Estimates, from a fitted model

For each compound: ML-estimated bandgap [eV]; ML-estimated Debye temperature [K]; ML-estimated melting point [K]; ML-estimated formation enthalpy [eV/atom]
Sn2SbSI4Br: 1.70, 120, 558, -0.46
Cr7LaMg3Se15: 1.12, 260, 1535, -1.00
Zn0.91Hg0.09Se: 2.04, 250, 1563, -0.79
Pd0.9Pt0.1S: 0.85, 270, 1269, -0.40
YbSb0.32In1.68S4: 1.64, 240, 1377, -1.21
PN0.8Br0.2O5: 3.02, 340, 515, -1.14
LiCd4H13Ru2: 3.01, 320, 701, -0.07
NiO0.83F0.17: 3.80, 540, 1997, -1.35
ZnSc2S1.49Se2.51: 1.57, 290, 1630, -1.69
Al0.05In0.95Se: 1.34, 170, 1097, -0.63
Li2Hf3O7: 5.61, 450, 2214, -3.45
AlZn2NbN4 (I-42m, tetragonal): 3.05, 520, 1939, -0.88
LaY0.8Er0.2O3: 5.49, 430, 2398, -3.84
LaTe0.9Se0.1F: 1.67, 260, 1724, -3.01
Mn0.99Ag0.01F2: 9.26, 390, 1274, -2.95
Ag1.96CdNa0.04P2S6: 2.51, 210, 940, -0.39
InGa4N4.9O0.1: 2.59, 550, 1987, -0.59
Sc0.7Al0.3VO3: 1.46, 610, 2163, -3.16
Ca6Eu2Mn3Re3O20: 0.96, 430, 1675, -2.67
NaC0.99Ir0.01: 3.42, 320, 915, 0.07
Tb4GaAsO9: 4.21, 400, 1896, -3.21
Cu0.25Ag0.75In3Se5: 1.09, 180, 1180, -0.56
Gd2CBr2: 0.46, 210, 1444, -1.52
Cu2P3Cl: 1.61, 320, 898, -0.32
Ba3Dy2(PSe4)4: 2.18, 180, 1193, -1.16
BiIn2NdO6: 2.82, 370, 1734, -2.16
Cs2MoBr6: 1.47, 120, 844, -1.39
MgW0.8Nb0.2O4: 3.83, 480, 1748, -2.68
NiPt(BO3)2: 2.75, 560, 1524, -1.78
Ag4SnSe3: 0.78, 150, 957, -0.21
Sr3SiSe5: 2.94, 220, 1561, -1.74
KAg4Bi3Te7: 0.27, 150, 910, -0.28